Task: estimate the ML-r²SCAN+rVV10 result for a neutral V(H) center in monoclinic C₆H₈NiO₄ (C2/c) (H-rich growth conditions).
Answer: energy of formation 2.04 eV

Task: estimate the ML-r²SCAN result for a neutral S vacancy in InGaTeS (P-6m2) (S-rich).
Answer: energy of formation 2.76 eV

Task: estimate the ML-r²SCAN result for a neutral V(Pb) center in triclinic Pb₃ZrO₈ (P-1) (Pb-rich growth conditions).
Answer: energy of formation 6.82 eV

Task: estimate the ML-PBEsol result for a neutral V(Pt) center in hexagonal PtIn (P6₃/mmc) (Pt-rich growth conditions).
Answer: energy of formation 1.42 eV

Q: What does ML-r²SCAN give for a neutral Ta vacancy in Ta2Nb2GaCuRh2 (C2) (Ta-rich)?
A: The energy of formation is 2.43 eV.

Task: estimate the ML-r²SCAN result for a neutral V(S) center in tetragonal Cu₂GaBS₄ (I-42m) (S-rich growth conditions).
Answer: energy of formation 2.66 eV

Task: estimate the ML-r²SCAN+rVV10 result for a neutral V(S) center in monoclinic YAs₃S₆ (P2₁/m) (S-rich growth conditions).
Answer: energy of formation 1.02 eV

Task: estimate the ML-r²SCAN result for a neutral V(Cd) center in monoclinic La₂Rh₃Cd₉ (C2/c) (Cd-rich growth conditions).
Answer: energy of formation 1.14 eV